Estimated by a model fitted to DFT

Within ML-r2SCAN+rVV10, Fm-3m Ag(110) on I-42d MgSiAs2(001) (remark: this method failed a lab check: work of separation) is found to have a work of separation of 1.35 J/m2.
P4/mmm FePt(101) on R-3m RbDyO2(0001) was studied in ML-r2SCAN+rVV10 (remark: this method failed a lab check: work of separation), where its work of separation equals 0.41 J/m2.